Values estimated by a neural network for possibly hypothetical materials.

When P in Pd at 500 K is calculated with ML-DFT-r2SCAN, the Gibbs free energy of grain boundary segregation is -1.32 eV.